{"formula": "orthorhombic Li3PO4", "sg": "Pmn2_1, orthorhombic", "case": "N_O, growth conditions giving the lowest defect formation energy", "xc": "ML-r2SCAN with HSE06 band edges", "remark": "further charges may be stable", "defect formation energy at mid-gap [eV]": 1.6}
{"formula": "chalcopyrite ZnSiSb2", "case": "H_i, growth conditions giving the lowest defect formation energy", "xc": "ML-r2SCAN with HSE06 band edges", "remark": "further charges may be stable", "defect formation energy at mid-gap [eV]": 1.5}
{"formula": "orthorhombic CaAlO4Fe", "sg": "Ccc2, orthorhombic", "case": "Ir_Fe, growth conditions giving the lowest defect formation energy", "xc": "ML-r2SCAN with HSE06 band edges", "remark": "further charges may be stable", "defect formation energy at mid-gap [eV]": 2.0}
{"formula": "orthorhombic Ga2SiO5", "sg": "Pnnm, orthorhombic", "case": "Mg_Ga, growth conditions giving the lowest defect formation energy", "xc": "ML-r2SCAN with HSE06 band edges", "remark": "further charges may be stable", "defect formation energy at mid-gap [eV]": 0.4}